Machine-learning estimates, not calculations

Task: estimate the ML-r2SCAN+rVV10 result for ScSe(100) (Fm-3m) grown on Na3OCl(100) (Pm-3m) (remark: this method failed a lab check: work of separation).
Answer: work of separation 1.21 J/m^2

Q: What does ML-r2SCAN+rVV10 give for LaRh(111) (Cmcm) grown on C(0001) (P63/mmc)?
A: The work of separation is 0.61 J/m^2.

Task: estimate the ML-r2SCAN+rVV10 result for P-3m1 La2O2Se(0001) on P63/mmc Zr2N2S(0001).
Answer: work of separation 1.45 J/m^2

Task: estimate the ML-r2SCAN+rVV10 result for Pt2Ge(10-11) (P-62m) grown on V2C(111) (Pbcn).
Answer: work of separation 4.38 J/m^2

Task: estimate the ML-r2SCAN+rVV10 result for Ta2GaC(0001) (P63/mmc) grown on CeO2(110) (Fm-3m) (remark: this method failed a lab check: work of separation).
Answer: work of separation 2.97 J/m^2

Task: estimate the ML-r2SCAN+rVV10 result for Co2Al9(001) (P21/c) grown on Ru(10-10) (P63/mmc).
Answer: work of separation 4.76 J/m^2

Q: What does ML-r2SCAN+rVV10 give for Nb3Te(111) (Pm-3n) grown on Co2Si(001) (Pnma)?
A: The work of separation is 4.42 J/m^2.

Q: What does ML-r2SCAN+rVV10 give for NiS(10-11) (R3m) grown on Ba4Ta2O9(10-12) (P63/m) (remark: this method failed a lab check: work of separation)?
A: The work of separation is 0.76 J/m^2.

Q: What does ML-r2SCAN+rVV10 give for Y2BiO2(001) (I4/mmm) grown on OsP2(101) (Pnnm) (remark: this method failed a lab check: work of separation)?
A: The work of separation is 3.3 J/m^2.

Q: What does ML-r2SCAN+rVV10 give for Cu2CdGeTe4(103) (I-42m) grown on Ba3Nb2O8(01-15) (R-3m)?
A: The work of separation is 0.61 J/m^2.

Task: estimate the ML-r2SCAN+rVV10 result for HfTe5(010) (Cmcm) grown on Ac(111) (Fm-3m).
Answer: work of separation 1.73 J/m^2

Task: estimate the ML-r2SCAN+rVV10 result for YH2(111) (Fm-3m) grown on Ag2MoO4(111) (Fd-3m) (remark: this method failed a lab check: work of separation).
Answer: work of separation 1.72 J/m^2